Output of a DFT surrogate for materials that may not exist:

Calculations on the interface between Mo (110) and SnO2-ended cubic perovskite-type BaSnO₃ (001) with ML-r2SCAN+rVV10 with HSE06 band edges yield an electron barrier of -0.57 eV.
With ML-r2SCAN+rVV10 with HSE06 band edges, we obtain for CuAu(101) on AlF3(01−12) (rhombohedral trifluoride structure) an electron barrier of 2.21 eV.
With ML-r2SCAN+rVV10 with HSE06 band edges, we obtain for the interface between Cr (110) and fluorite-type BaF₂ (110) an electron barrier of 2.62 eV.
With ML-r2SCAN+rVV10 with HSE06 band edges, we obtain for the interface between Pd (001) and lithium niobate-type LiTaO₃ (11−20) an electron barrier of 1.93 eV.
Calculations on the interface between Bi (0001) and rhombohedral perovskite-type LaAlO₃ (11−20) with ML-r2SCAN+rVV10 with HSE06 band edges yield an electron barrier of 1.85 eV.
With ML-r2SCAN+rVV10 with HSE06 band edges, we obtain for Hf(0001) on LiAlO2(100) (γ-LiAlO2 structure) an electron barrier of 1.78 eV.
With ML-r2SCAN+rVV10 with HSE06 band edges, we obtain for the interface between CoAl (110) and B-type pentoxide-type Nb₂O₅ (111) an electron barrier of 0.44 eV.
With ML-r2SCAN+rVV10 with HSE06 band edges, we obtain for the interface between Re (0001) and rock salt-type KCl (110) an electron barrier of 2.49 eV.
With ML-r2SCAN+rVV10 with HSE06 band edges, we obtain for the interface between Ru (0001) and SiO₂ (0001) (quartz type) an electron barrier of 2.70 eV.
Calculations on the interface between Ni (111) and rock salt-type LiCl (110) with ML-r2SCAN+rVV10 with HSE06 band edges yield an electron barrier of 3.70 eV.
Calculations on the interface between Cd (0001) and BaO-ended cubic perovskite-type BaZrO₃ (001) with ML-r2SCAN+rVV10 with HSE06 band edges yield an electron barrier of 1.84 eV.
With ML-r2SCAN+rVV10 with HSE06 band edges, we obtain for Be(0001) on Zr-ended SrZrO3(101) (orthorhombic perovskite structure) an electron barrier of 2.14 eV.
With ML-r2SCAN+rVV10 with HSE06 band edges, we obtain for the interface between Ag (001) and GeO₂ (0001) (quartz type) an electron barrier of 0.22 eV.
With ML-r2SCAN+rVV10 with HSE06 band edges, we obtain for the interface between Sb (0001) and fluorite-type CaF₂ (111) an electron barrier of 4.31 eV.
Calculations on the interface between Re (0001) and monazite-type LaPO₄ (010) with ML-r2SCAN+rVV10 with HSE06 band edges yield an electron barrier of 3.40 eV.
With ML-r2SCAN+rVV10 with HSE06 band edges, we obtain for the interface between NiAl (110) and wolframite-type InTaO₄ (−111) an electron barrier of 1.76 eV.
With ML-r2SCAN+rVV10 with HSE06 band edges, we obtain for the interface between Pb (001) and Zr-ended orthorhombic perovskite-type SrZrO₃ (101) an electron barrier of 1.96 eV.
With ML-r2SCAN+rVV10 with HSE06 band edges, we obtain for the interface between Co (0001) and HfO₂ (110) (polar orthorhombic hafnia type) an electron barrier of 2.76 eV.
Calculations on the interface between Mg (0001) and Ti-ended orthorhombic perovskite-type CaTiO₃ (010) with ML-r2SCAN+rVV10 with HSE06 band edges yield an electron barrier of 0.07 eV.
Calculations on the interface between Cu (001) and rock salt-type LiF (110) with ML-r2SCAN+rVV10 with HSE06 band edges yield an electron barrier of 5.94 eV.
Calculations on the interface between Sn (100) and scheelite-type HfGeO₄ (112) with ML-r2SCAN+rVV10 with HSE06 band edges yield an electron barrier of 2.85 eV.
Calculations on the interface between Al (111) and BaO-ended cubic perovskite-type BaSnO₃ (001) with ML-r2SCAN+rVV10 with HSE06 band edges yield an electron barrier of -0.69 eV.
With ML-r2SCAN+rVV10 with HSE06 band edges, we obtain for the interface between Na (110) and thortveitite-type Y₂Si₂O₇ (111) an electron barrier of 1.28 eV.
Calculations on the interface between Al₃Sc (111) and rock salt-type MgO (110) with ML-r2SCAN+rVV10 with HSE06 band edges yield an electron barrier of 2.37 eV.
With ML-r2SCAN+rVV10 with HSE06 band edges, we obtain for the interface between Pd (001) and orthorhombic perovskite-type LaGaO₃ (100) an electron barrier of 2.60 eV.
With ML-r2SCAN+rVV10 with HSE06 band edges, we obtain for the interface between Be (0001) and andalusite-type Al₂SiO₅ (001) an electron barrier of 3.58 eV.
With ML-r2SCAN+rVV10 with HSE06 band edges, we obtain for the interface between Sn (100) and rhombohedral perovskite-type LaAlO₃ (11−20) an electron barrier of 1.37 eV.
Calculations on the interface between Sn (100) and ZrO₂ (210) (polar orthorhombic hafnia type) with ML-r2SCAN+rVV10 with HSE06 band edges yield an electron barrier of 1.83 eV.
With ML-r2SCAN+rVV10 with HSE06 band edges, we obtain for the interface between Sb (0001) and lithium niobate-type LiNbO₃ (11−20) an electron barrier of 1.10 eV.
With ML-r2SCAN+rVV10 with HSE06 band edges, we obtain for the interface between Na (110) and Sr-ended orthorhombic perovskite-type SrHfO₃ (101) an electron barrier of 1.91 eV.
Calculations on Ti(0001) on Sc2O3(110) (bixbyite structure) with ML-r2SCAN+rVV10 with HSE06 band edges yield an electron barrier of 1.14 eV.
With ML-r2SCAN+rVV10 with HSE06 band edges, we obtain for NiAl(110) on TiO2(110) (brookite structure) an electron barrier of 0.31 eV.